Estimates for ideal, clean interfaces

| formula | method | remark | ideal work of separation (W_sep) [J m⁻²] |
|---|---|---|---|
| rhombohedral Sb2Te2Se(0001) deposited on cubic Rb2Se(111) | estimated r2SCAN+rVV10 | - | 0.21 |
| orthorhombic Al4CO4(110) deposited on monoclinic ZnSiO3(100) | estimated r2SCAN+rVV10 | - | 2.04 |
| Im-3m V(100) on R-3m BaGeF6(11-20) | estimated r2SCAN+rVV10 | this method failed a lab check: work of separation | 0.96 |
| Cmcm ZrSi(001) on Cmc21 Ge2ON2(100) | estimated r2SCAN+rVV10 | this method failed a lab check: work of separation | 3.08 |
| α-Ta(100) deposited on rhombohedral TlSbTe2(10-14) | estimated r2SCAN+rVV10 | this method failed a lab check: work of separation | 2.98 |
| I41/amd WB(001) on P42/mnm IrO2(110) | estimated r2SCAN+rVV10 | - | 2.83 |
| hexagonal YGa2(0001) deposited on hexagonal Mo2GaC(0001) | estimated r2SCAN+rVV10 | - | 3.75 |
| bct Pa(110) deposited on L12 ScRh3(111) | estimated r2SCAN+rVV10 | - | 4.97 |
| half-Heusler YPtSb(110) deposited on orthorhombic CaZrO3(100) | estimated r2SCAN+rVV10 | - | 1.09 |
| β-ThCl4(001) deposited on cubic SrO(100) | estimated r2SCAN+rVV10 | - | 0.77 |
| F-43m GaAs(111)B on P63mc ZnS(0001)A [4H polytype] | estimated r2SCAN+rVV10 | - | 2.17 |
| tetragonal Fe2B(101) deposited on ferroelectric orthorhombic HfO2(100) | estimated r2SCAN+rVV10 | this method failed a lab check: work of separation | 1.47 |
| Mn5Si3-type Y5Si3(10-10) deposited on CrB-type TaB(001) | estimated r2SCAN+rVV10 | - | 3.67 |
| tetragonal Ta5Si3(211) deposited on cubic TmAu(110) | estimated r2SCAN+rVV10 | - | 2.88 |
| cubic TmAu(100) deposited on tetragonal Ba4As2O(001) | estimated r2SCAN+rVV10 | this method failed a lab check: work of separation | 1.27 |
| trigonal TiTe2(0001) deposited on orthorhombic NiGe(101) | estimated r2SCAN+rVV10 | - | 1.14 |
| orthorhombic YSi(010) deposited on cubic RuAl(100) | estimated r2SCAN+rVV10 | - | 3.94 |
| trigonal HfS2(0001) deposited on tetragonal KAgO(110) | estimated r2SCAN+rVV10 | - | 0.39 |
| trigonal BaMg2Sb2(0001) deposited on antifluorite Li2O(111) | estimated r2SCAN+rVV10 | - | 0.62 |
| cubic GaSb(110) deposited on monoclinic As2Se3(010) | estimated r2SCAN+rVV10 | - | 0.39 |
| tetragonal CuGaS2(101) deposited on tetragonal ZnF2(100) | estimated r2SCAN+rVV10 | - | 0.91 |
| P-421c Pd4S(100) on I41/amd Sn(101) | estimated r2SCAN+rVV10 | - | 3.01 |
| tetragonal TaO2(100) deposited on monoclinic BiO2(100) | estimated r2SCAN+rVV10 | this method failed a lab check: work of separation | 2.54 |
| fcc Pb(100) deposited on tetragonal FePt(100) | estimated r2SCAN+rVV10 | - | 2.33 |